Estimates from a network trained on simulations for possibly hypothetical materials.

Calculations on Fm-3m CoSi2(111) on Pmc21 ScAlN2(010) [wurtzite (10-10)] with ML-r2SCAN+rVV10 (remark: this method failed a lab check) yield an ideal work of separation (W_sep) of 2.39 J m-2.